# Surrogate-model predictions for possibly hypothetical materials

[ML-r²SCAN shifted to the HSE06 gap] AuBiO2 in R-3m: zero-frequency electronic birefringence Δn(0) = 0.154
[ML-r²SCAN shifted to the HSE06 gap] Na14Cd2S9 in P-3: zero-frequency electronic birefringence Δn(0) = 0.0054
[ML-r²SCAN+rVV10 shifted to the HSE06 gap] NaBiBeCl6 in R3m: zero-frequency electronic birefringence Δn(0) = 0.029
[ML-r²SCAN+U shifted to the HSE06 gap] TmCoSe3 in Pnma: zero-frequency electronic birefringence Δn(0) = 0.37